Bear in mind that TbCoIn has an ML-estimated Debye temperature of 337 K.

Bear in mind that Nb5Sn2Al0.5Ga0.5 (I4/mcm) has an ML-estimated Debye temperature of 350 K.

Bear in mind that Pr2Si3N6 has an ML-estimated refractive index of 2.3.

Bear in mind that Co0.25Ge0.1Ti0.9S2 has an ML-estimated thermal conductivity of 0.57 W/(m K).

Bear in mind that CeB5ClO11 has an ML-estimated mean atomic volume of 13.4 Å^3.

Bear in mind that Al4La has an ML-estimated elastic constant C33 of 119 GPa.

Bear in mind that Ca2La4Zn2Ge5 has an ML-estimated rigidity modulus of 40.5 GPa.

Bear in mind that La3NbSe7 has an ML-estimated Poisson's ratio of 0.23.

Bear in mind that YbPr0.9Gd0.1Se3 has an ML-estimated thermal conductivity of 0.67 W/(m K).

Bear in mind that Al0.89Gd0.1B1.9 has an ML-estimated highest optical mode frequency of 1141 cm⁻¹.

Bear in mind that CsRe3Se4Cl2 has an ML-estimated band gap energy of 1.34 electron-volts.

Bear in mind that Ca0.6Sr0.4O has an ML-estimated Debye temperature of 503 K.